Rough figures, taken from calculations and perturbed at random.

Result for substitutional B on the Si site at the GaP/Si(001) interface (1.69×10¹⁴ per cm²), approximate r²SCAN level, relative energy (Si site in the 2nd Si atomic layer vs. main interface site): 0.0 eV.
Our approximate HSE estimate of the relative energy (Si site in the 2nd Si atomic layer vs. main interface site) for P_Ge or P_Si at the Ge/Si(111) interface (1.95×10¹⁴ per cm²) is 0.07 eV.
Result for the Bi-for-As or Bi-for-P substitution at the heterointerface of In0.5Ga0.5As on (001)-oriented InP (1.43×10¹⁴ per cm²), approximate HSE level, substitutional impurity energy on the phosphorus site in the second atomic plane of InP, referenced to the principal interface site: 0.01 eV.
The relative energy of the interface interstitial (main interface site as zero) obtained with approximate HSE for interstitial Na at the GaAs/Ge(110) interface (1.46×10¹⁴ per cm²) is about 0.0 eV.
Estimated energy for Al-site substitution in the AlN interior with respect to the main interfacial site for the In-for-Al or In-for-Ga substitution at the heterointerface of AlN on (0001)-oriented GaN (2.85×10¹⁴ per cm²) (approximate HSE): 0.0 eV.
The approximate r²SCAN prediction for the ΔE (replacing P in InP atomic layer 6, with respect to the main interface site) of the N-for-As or N-for-P substitution at the heterointerface of In0.5Al0.5As on (001)-oriented InP (1.43×10¹⁴ per cm²) is about 0.33 eV.
The energy with respect to the principal interfacial site when replacing Ga in the eighth atomic plane of GaAs obtained with approximate r²SCAN for Sc in place of Al or Ga at the interface of AlAs on GaAs(001) (1.56×10¹⁴ per cm²) is about 0.09 eV.
Next is the Be-for-Ga or Be-for-In substitution at the heterointerface of In0.5Ga0.5P on (001)-oriented GaAs (1.56×10¹⁴ per cm²), where approximate r²SCAN puts the energy for In-site substitution in the In0.5Ga0.5P interior with respect to the main interfacial site at about 0.3 eV.
If you need the substitutional impurity energy on the silicon site in the second atomic plane of Si0.75Ge0.25, referenced to the principal interface site for In_Ge or In_Si at the Si0.75Ge0.25/Si(110) interface (1.19×10¹⁴ per cm²) (remark: the alloy is an ordered stand-in), approximate r²SCAN gives -0.03 eV.
